Values estimated by a neural network for possibly hypothetical materials (not calculations):

With ML-r2SCAN+rVV10 with HSE06 band edges, we obtain for Pm-3m LaZn(111) on Fm-3m Cs2GeF6(111) (remark: this method failed a lab check) an n-SBH of 0.61 eV.

With ML-r2SCAN+rVV10 with HSE06 band edges, we obtain for cubic Al(100) deposited on orthorhombic PbBi2S4(001) (remark: this method failed a lab check) an n-SBH of -0.37 eV.

Calculations on tetragonal MoO2(100) deposited on cubic KTaO3(110) with ML-r2SCAN+rVV10 with HSE06 band edges (remark: this method failed a lab check) yield an n-SBH of 0.43 eV.

Calculations on R-3m PdCoO2(0001) on F-43m ZnTe(110) with ML-r2SCAN+rVV10 with HSE06 band edges (remark: this method failed a lab check) yield an n-SBH of 1.03 eV.

With ML-r2SCAN+rVV10 with HSE06 band edges, we obtain for cubic Nb(110) deposited on tetragonal CaO2(001) (remark: this method failed a lab check) an n-SBH of 2.85 eV.

With ML-r2SCAN+rVV10 with HSE06 band edges, we obtain for cubic PrHg(110) deposited on cubic MgO(100) (remark: this method failed a lab check; 4f levels left out) an n-SBH of 2.29 eV.

With ML-r2SCAN+rVV10 with HSE06 band edges, we obtain for monoclinic MoO2(010) deposited on cubic CaF2(111) (remark: this method failed a lab check) an n-SBH of 4.16 eV.

Calculations on P63/mmc Hf(0001) on R-3m RbNdS2(10-14) with ML-r2SCAN+rVV10 with HSE06 band edges (remark: this method failed a lab check; 4f levels left out) yield an n-SBH of 0.25 eV.

Calculations on R-3m LiPb(10-11) on Fm-3m MgO(100) with ML-r2SCAN+rVV10 with HSE06 band edges (remark: this method failed a lab check) yield an n-SBH of 2.57 eV.

With ML-r2SCAN+rVV10 with HSE06 band edges, we obtain for Fm-3m ErSb(100) on P63mc AlN(11-20) (remark: this method failed a lab check; 4f levels left out) an n-SBH of 2.56 eV.

Calculations on Fm-3m Pd(111) on R-3m Al4C3(0001) with ML-r2SCAN+rVV10 with HSE06 band edges (remark: this method failed a lab check) yield an n-SBH of 1.08 eV.

With ML-r2SCAN+rVV10 with HSE06 band edges, we obtain for Im-3m Fe(111) on R-3m RbErS2(10-11) (remark: this method failed a lab check; 4f levels left out) an n-SBH of 0.48 eV.

Calculations on tetragonal TiAl3(001) deposited on tetragonal K2UO4(001) with ML-r2SCAN+rVV10 with HSE06 band edges (remark: this method failed a lab check) yield an n-SBH of 0.57 eV.

With ML-r2SCAN+rVV10 with HSE06 band edges, we obtain for tetragonal Sn(100) deposited on cubic ThO2(111) (remark: this method failed a lab check) an n-SBH of 2.49 eV.

With ML-r2SCAN+rVV10 with HSE06 band edges, we obtain for P-6m2 WN(10-12) on P63/mmc InGaO3(11-20) (remark: this method failed a lab check) an n-SBH of -0.11 eV.

Calculations on Fm-3m YB12(110) on C2/c BiVO4(010) with ML-r2SCAN+rVV10 with HSE06 band edges (remark: this method failed a lab check) yield an n-SBH of 0.31 eV.